Crystal	Space group	Case	Functional	Remark	Result
Zr7SiSe16	P1	Si_i defect, optimal growth conditions for forming the defect	ML-r2SCAN with HSE06 band edges	further charges may be stable	midgap formation energy 0.50 eV
a-Si-Te-O-N (cation ratio Si:Te = 73:27, N/(N+O) = 0.12)	-	-	ML-DFT-r2SCAN	a learned potential made the glass	static dielectric constant 6.79
3C-SiC(110) contacted by TaS2	-	-	ML-DFT-r2SCAN	-	energy per unit interface area 1.65 J/m2
interface of In0.9375Al0.0625As0.625P0.375 with In0.75Al0.25As0.8125Sb0.1875, coherently strained to (001)-oriented In0.875Al0.125As	-	-	ML-HSE06 + spin-orbit coupling	this method failed a lab check	Ev(In0.9375Al0.0625As0.625P0.375) - Ev(In0.75Al0.25As0.8125Sb0.1875) -0.24 eV
Ac2CoCrO6	P21/c	-	ML-r2SCAN+U	-	bulk modulus 183 GPa
Sr8Bi6O19	C2	-	ML-r2SCAN+U	without LO-TO splitting	ω_max(Γ) 591 cm-1
LaBi3Sr8O20	Pm	-	ML-r2SCAN+U	-	predicted VBM–CBM gap 1.73 eV
β-AlGaO3/β-Al0.75Ga1.25O3 on β-In0.25Ga1.75O3(010)	-	-	an ML model of a dielectric-dependent hybrid + spin-orbit coupling	this method failed a lab check	Ec(β-Al0.75Ga1.25O3) - Ec(β-AlGaO3) -0.29 eV
NaCa3PtO6	R-3c	-	ML-DFT-r2SCAN	-	G 57 GPa
Ba4ZnSn2	I4/mmm	-	ML-DFT-r2SCAN	-	predicted VBM–CBM gap 0.00 eV
Hg0.25Mg0.75S0.5625Te0.4375/MgS0.25Se0.75 on InAs(110)	-	-	ML-HSE06 + spin-orbit coupling	this method failed a lab check	Ev(Hg0.25Mg0.75S0.5625Te0.4375) - Ev(MgS0.25Se0.75) 0.93 eV
RbLiMg4In2Te8	Imm2	-	ML-r2SCAN+rVV10	-	mh* 0.96 m₀